1. Sr8Ca5Sc5CuNi (P4/nmm): ML-DFT-r2SCAN plasma frequency 1.8 eV
2. tetragonal Sc4Mg3Al (P4/mmm, No. 123): ML-DFT-r2SCAN plasma frequency 3.0 eV
3. tetragonal Sc2Zn4GeZr3 (P-4m2, No. 115): ML-DFT-r2SCAN plasma frequency 2.5 eV
4. rhombohedral Ni3Te16Pt3 (R-3m, No. 166): ML-DFT-r2SCAN plasma frequency 3.2 eV
5. orthorhombic Ba8Mg9Ni3O8 (Cmcm, No. 63): ML-DFT-r2SCAN plasma frequency 1.7 eV
6. hexagonal Ba2Ra2ZrV9O18 (P-6, No. 174): ML-r2SCAN, from the Fermi surface mean plasma frequency 0.8 eV
7. Ti3Ir2SnO (P-6m2): ML-DFT-r2SCAN plasma frequency 2.7 eV
8. Sr2GaAl (Amm2): ML-r2SCAN+rVV10 plasma frequency 3.2 eV
9. hexagonal Ni3AuC2 (P63/mmc, No. 194): ML-DFT-r2SCAN plasma frequency 4.5 eV
10. UPd2Al3 (P-3): ML-DFT-r2SCAN plasma frequency 2.6 eV
11. orthorhombic MgBi2Sn3 (Cmmm, No. 65): ML-DFT-r2SCAN plasma frequency 6.9 eV
12. tetragonal SrRuRhGe2 (I-4m2, No. 119): ML-DFT-r2SCAN plasma frequency 3.8 eV
13. trigonal Ba6Sr10Ca9Mn2Zn3 (P-3m1, No. 164): ML-DFT-r2SCAN plasma frequency 1.4 eV
14. tetragonal La3Y3Mg15Al7Zn16 (P4/mmm, No. 123): ML-DFT-r2SCAN plasma frequency 3.4 eV
15. trigonal Co2AlCl2 (P-3m1, No. 164): ML-DFT-r2SCAN plasma frequency 2.0 eV
16. orthorhombic ScAlFeSi2 (Pmmm, No. 47): ML-DFT-r2SCAN plasma frequency 2.7 eV
17. tetragonal Ti3Co2Zn (P4/mmm, No. 123): ML-DFT-r2SCAN plasma frequency 3.0 eV
18. monoclinic Pd2Ag7Au3 (P2/m, No. 10): ML-DFT-r2SCAN plasma frequency 6.5 eV
19. hexagonal TiCu2Sb2 (P-6m2, No. 187): ML-DFT-r2SCAN plasma frequency 2.7 eV
20. tetragonal Br9ZnIn2 (P4/mmm, No. 123): ML-DFT-r2SCAN plasma frequency 1.4 eV
21. triclinic Sc12Al3Fe4Ni5Ru6 (P1, No. 1): ML-DFT-r2SCAN plasma frequency 1.7 eV
22. orthorhombic V3W (Pmmn, No. 59): ML-DFT-r2SCAN plasma frequency 5.4 eV
23. rhombohedral Sc3Ir4In (R-3m, No. 166): ML-DFT-r2SCAN plasma frequency 1.4 eV
24. rhombohedral HfTi3Sb3MoO8 (R-3m, No. 166): ML-DFT-r2SCAN plasma frequency 4.9 eV